Note: every value here is a machine-learned estimate of the named method's result; none was calculated or measured. Some random noise has been added.

Estimated r²SCAN puts the impurity-modified work of separation for Sn(100) on rock salt-structured HfN(001) with Si at 12.5 atoms per nm² where the two meet (remark: not checked against measurements) at about 0.7 J/m2.
The short answer is that the estimated HSE binding energy Eb (neutral defects, positive if bound) for the Co_{Ge}–C_{Ge} complex in zinc-blende Si₀.₅Ge₀.₅ (alloy in an ordered configuration) is 0.18 eV.
The estimated r²SCAN best-site segregation energy (interface minus semiconductor interior) for the Er₃Si₅ (AlB2 type with ordered vacancies)/Si(110) interface with an extra Hf atom between lattice sites (remark: an idealized interface) is about -2.7 eV.
For the relaxed separation work (lower of the values for leaving the impurity on the film or on the substrate) for Fe(110)/La-terminated X1 oxyorthosilicate-structured La₂SiO₅(010) with 0.27 ML of N between film and substrate (remark: not checked against measurements), the estimated r²SCAN value is 1.2 J/m2.
The estimated r²SCAN number for the film-substrate work of separation (including relaxation, with the impurity remaining on the surface where it is more stable) of the Cu(001)/Ti-terminated aluminium diboride-structured TiB₂(0001) interface with N impurities at 1.1e15 cm⁻² (remark: not checked against measurements) is about 2.2 J/m2.
We report the estimated r²SCAN interface segregation energy (lowest-energy interface site minus semiconductor bulk site) for an interface between Ta and Si(110) containing Ge on the Si sublattice (remark: an idealized interface) as 0.1 eV.
Estimated HSE predicts the binding energy (positive if they attract) (between neutral defects) for substitutional S on the C site neighboring the Sc interstitial in zinc blende SiC to be about 0.07 eV.
Turning to the NiGe/Si(001) interface with B at a site normally held by Si (remark: an idealized interface), the estimated r²SCAN segregation energy (negative when the best interface site is more stable than a site inside the semiconductor) amounts to -1.3 eV.
In estimated r²SCAN, the segregation energy (negative when the best interface site is more stable than a site inside the semiconductor) associated with the Ni interstitial in the interfacial region of NbIr/Si(110) (remark: an idealized interface) is about -1.2 eV.
Property: pairing energy (neutral defects, energy released on pairing); system: the vacancy-Fe pair (V_S–Fe_Mo) in 2H-MoS2; estimated HSE value: 2.17 eV.
Note that the estimated r2SCAN+rVV10 relaxed work of separation for the TiN(001)/Ti-terminated aluminium diboride-structured TiB₂(0001) boundary decorated with 6.3e14 Cl atoms per square centimetre (remark: this method has passed no lab check, and failed one on pairs that react) is 0.5 J/m2.
The value we adopt for the estimated HSE binding energy of the complex (neutral defects, positive = bound) of a W substitutional complexed with interstitial Cr in carbon (C) (#227) is 4.5 eV.
Evaluating the E_bind (energy cost of separating the pair) for neutral pair from neutral constituents for Si on Al's site next to Si on N's site in wurtzite AlN (P63mc) with estimated HSE gives 4.2 eV.
Estimated HSE | Cu at an interstitial site held at a cluster of three In substituted next to a vacancy in diamond cubic Si (Fd-3m) (remark: all defects neutral) | incremental interstitial binding energy | about 1.6 eV
Estimated r²SCAN separation energy per unit area (after relaxation, impurity kept on the side that minimizes the energy) for Ta(110) on bixbyite-structured Sc₂O₃(110) with an amount of O equivalent to 0.56 ML between them (remark: not checked against measurements): 1.0 J/m2.
